Machine-learning estimates, not calculations

NiAl(110) on ZrN(001) (rock salt structure) was studied in estimated r2SCAN+rVV10 (remark: this method has passed no lab check, and failed one on pairs that react), where its interfacial cleavage energy equals 2.36 J m⁻².
R-3 CrCl3(0001) on Fm-3m Li2Se(110) was studied in estimated r2SCAN+rVV10, where its work of separation (WoS) equals 0.19 J m⁻².
Im-3m Na(100) on Fm-3m ScN(100) was studied in estimated r2SCAN+rVV10 (remark: this method failed a lab check: work of separation), where its work of separation (WoS) equals 0.5 J m⁻².
Within estimated r2SCAN+rVV10, molybdenum(110) on top of Si-terminated lanthanum oxyorthosilicate (010) (remark: this method failed a lab check: a work of adhesion's change between two substrates) is found to have an interfacial cleavage energy of 1.35 J m⁻².
Within estimated r2SCAN+rVV10, the hafnium diboride (0001)/Rb$_{2}$PtS$_{2}$(011) interface (remark: this method failed a lab check: work of separation) is found to have a work of separation (WoS) of 1.52 J m⁻².
the platinum monogermanide (101)/gallium phosphide (110) interface was studied in estimated r2SCAN+rVV10 (remark: this method failed a lab check: work of separation), where its work of separation (WoS) equals 1.56 J m⁻².
Within estimated r2SCAN+rVV10, C2/m Pt3Si(10-1) on I4/mmm Bi2O2Se(103) (remark: this method failed a lab check: work of separation) is found to have a work of separation (WoS) of 1.37 J m⁻².
Within estimated r2SCAN+rVV10, the InGaAs$_{2}$(001) [zincblende (100)]/indium arsenide (100) interface is found to have a work of separation (WoS) of 2.03 J m⁻².
the zirconium monogermanide (001)/SrMg(110) interface was studied in estimated r2SCAN+rVV10, where its work of separation (WoS) equals 1.57 J m⁻².
Within estimated r2SCAN+rVV10, the titanium trialuminide (101)/NbGa$_{3}$(001) interface is found to have a work of separation (WoS) of 3.1 J m⁻².
Within estimated r2SCAN+rVV10, the sodium(110)/trimolybdenum silicide (111) interface is found to have a work of separation (WoS) of 1.45 J m⁻².
the titanium carbide (100)/lanthanum antimonide (100) interface was studied in estimated r2SCAN+rVV10, where its work of separation (WoS) equals 1.15 J m⁻².
Fd-3m Co3O4(100) on P21/c Ca3WO6(001) was studied in estimated r2SCAN+rVV10, where its work of separation (WoS) equals 2.83 J m⁻².
the FeCo(110)/Hf$_{5}$Te$_{4}$(110) interface was studied in estimated r2SCAN+rVV10, where its work of separation (WoS) equals 2.25 J m⁻².
Within estimated r2SCAN+rVV10, P4/mmm FeNi(001) on I-42d CuBSe2(110) (remark: this method failed a lab check: work of separation) is found to have a work of separation (WoS) of 2.19 J m⁻².
sodium(110) on top of indium tantalate (−111) was studied in estimated r2SCAN+rVV10 (remark: this method failed a lab check: a work of adhesion's change between two substrates), where its interfacial cleavage energy equals 1.49 J m⁻².
P213 PdGa(100) on P-31m CdAs2O6(10-10) was studied in estimated r2SCAN+rVV10 (remark: this method failed a lab check: work of separation), where its work of separation (WoS) equals 1.55 J m⁻².
Within estimated r2SCAN+rVV10, Pm-3m SrZrO3(110) on Pnma SrHfO3(001) is found to have a work of separation (WoS) of 3.24 J m⁻².
palladium(001) on top of Hf-terminated strontium hafnate (010) was studied in estimated r2SCAN+rVV10 (remark: this method failed a lab check: a work of adhesion's change between two substrates), where its interfacial cleavage energy equals 1.49 J m⁻².
the vanadium dihydride (110)/magnesium germanium phosphide (001) interface was studied in estimated r2SCAN+rVV10 (remark: this method failed a lab check: work of separation), where its work of separation (WoS) equals 1.73 J m⁻².
the Pt$_{3}$Ge(112)/Co$_{2}$FeSi(110) interface was studied in estimated r2SCAN+rVV10, where its work of separation (WoS) equals 3.8 J m⁻².
Within estimated r2SCAN+rVV10, the Bi$_{2}$GeO$_{5}$(100)/CZTS(001) interface is found to have a work of separation (WoS) of 0.86 J m⁻².
the Ba$_{3}$TiS$_{5}$(001)/barium peroxide (001) interface was studied in estimated r2SCAN+rVV10, where its work of separation (WoS) equals 0.66 J m⁻².
Within estimated r2SCAN+rVV10, the iron rhodium (110)/Ti$_{3}$Ge(110) interface is found to have a work of separation (WoS) of 3.64 J m⁻².
Within estimated r2SCAN+rVV10, the SrHg(100)/gallium(001) interface is found to have a work of separation (WoS) of 1.89 J m⁻².
the zirconium diboride (10-11)/LaPd$_{3}$(100) interface was studied in estimated r2SCAN+rVV10, where its work of separation (WoS) equals 3.76 J m⁻².
Within estimated r2SCAN+rVV10, the Cu$_{3}$Au(100)/Ti$_{2}$GaN(0001) interface is found to have a work of separation (WoS) of 4.56 J m⁻².
Within estimated r2SCAN+rVV10, the calcium chloride (010)/tungsten disulfide (0001) interface is found to have a work of separation (WoS) of 0.15 J m⁻².
the gallium antimonide (110)/MgTe$_{2}$O$_{5}$(001) interface was studied in estimated r2SCAN+rVV10, where its work of separation (WoS) equals 0.31 J m⁻².
the germanium monosulfide (001)/Ba$_{2}$ZrS$_{4}$(001) interface was studied in estimated r2SCAN+rVV10, where its work of separation (WoS) equals 0.47 J m⁻².
the zirconium silicate (100)/Ca$_{3}$SiO(110) interface was studied in estimated r2SCAN+rVV10, where its work of separation (WoS) equals 1.12 J m⁻².
Within estimated r2SCAN+rVV10, P6/mmm ZrB2(11-20) on Fm-3m Al(111) is found to have a work of separation (WoS) of 3.24 J m⁻².